Surrogate-model predictions for materials that may not exist (not simulated directly).

Tb3Fe6Ga2 in Im-3m by ML-r²SCAN => optical dielectric constant (imaginary part, 633 nm) 20.8